Estimates for ideal, clean interfaces

ML-r2SCAN+rVV10 gives BeO (0001)B grown on NdAlO₃ (0001) an interfacial work of separation of 1.94 J m-2.
ML-r2SCAN+rVV10 predicts that Pm-3m NbIr3(100) on Fm-3m NiSi2(110) has an interfacial work of separation of 4.55 J m-2.
ML-r2SCAN+rVV10 predicts that AlTi₄N₃ (0001) grown on ZrTe (112̄0) has an interfacial work of separation of 2.91 J m-2.
ML-r2SCAN+rVV10 predicts that ErMg (111) grown on YAlO₃ (110) (remark: this method failed a lab check: work of separation) has an interfacial work of separation of 2.23 J m-2.
ML-r2SCAN+rVV10 predicts that Ti₂C (110) grown on WC (101̄0) has an interfacial work of separation of 4.3 J m-2.
ML-r2SCAN+rVV10 predicts that P63/mmc Nb2AlC(0001) on I4/mcm TiSb2(101) has an interfacial work of separation of 3.56 J m-2.
ML-r2SCAN+rVV10 gives Pm-3m SrMg(110) on Fd-3m Y2Ti2O7(110) (remark: this method failed a lab check: work of separation) an interfacial work of separation of 1.24 J m-2.
ML-r2SCAN+rVV10 predicts that AlO₂H (100) grown on CaBr₂ (100) has an interfacial work of separation of 0.41 J m-2.
ML-r2SCAN+rVV10 predicts that Ibam Ti6Ge5(010) on Fm-3m Ag(111) has an interfacial work of separation of 2.1 J m-2.
ML-r2SCAN+rVV10 gives Ni₃N (0001) grown on rhombohedral Al₂O₃ (0001) (remark: this method failed a lab check: work of separation) an interfacial work of separation of 2.13 J m-2.
ML-r2SCAN+rVV10 gives Pt (100) grown on RbYS₂ (0001) (remark: this method failed a lab check: work of separation) an interfacial work of separation of 0.48 J m-2.
ML-r2SCAN+rVV10 gives Ir₂Si (100) grown on Nb₃Sn (110) an interfacial work of separation of 5.59 J m-2.
ML-r2SCAN+rVV10 predicts that Os (0001) on a HfO₂ (100) (polar orthorhombic hafnia type) substrate (remark: this method failed a lab check: a work of adhesion's change between two substrates) has an interfacial work of separation of 1.74 J m-2.
ML-r2SCAN+rVV10 gives Ni(111) on LiYF4(112) (scheelite structure) (remark: this method failed a lab check: a work of adhesion's change between two substrates) an interfacial work of separation of 0.59 J m-2.
ML-r2SCAN+rVV10 predicts that ScAs (100) grown on Ni₃Sn₄ (100) has an interfacial work of separation of 1.98 J m-2.
ML-r2SCAN+rVV10 predicts that LaCuO₃ (112̄0) grown on Ir (110) has an interfacial work of separation of 3.09 J m-2.